## zirconium nickel germanide ZrNiGe (space group F-43m), temperature: 300 K
ML-DFT-r2SCAN results
isotopically pure lattice thermal conductivity: 22.0 W/(m K)

## dysprosium silver selenide DyAgSe2 (space group P212121), temperature: 300 K
ML-DFT-r2SCAN results
isotopically pure lattice thermal conductivity: 0.81 W/(m K)

## Cs6U5O12(AsO4)4 (space group P-1), temperature: 300
ML-DFT-r2SCAN results
mean lattice thermal conductivity with one isotope of each element at 300 K by the Boltzmann equation in r2SCAN: 0.54 W/(m K)

## Tl2Ca2Pb2Mg3Ge4Se16 (space group I-42d), temperature: 300
ML-DFT-r2SCAN results
mean lattice thermal conductivity with one isotope of each element at 300 K by the Boltzmann equation in r2SCAN: 0.33 W/(m K)